Estimated by a model fitted to DFT

Within ML-estimated HSE, Se on C's site next to interstitial Mn in 4H-SiC (P63mc) is found to have an E_b (neutral pair from neutral constituents, positive if bound) of 0.69 eV.

Within ML-predicted HSE, S on O's site next to Si on Ge's site in rutile GeO2 (P42/mnm) (remark: shallow levels aren't counted) is found to have a transition level ε(4+/2+) measured from the VBM of 0.6 eV.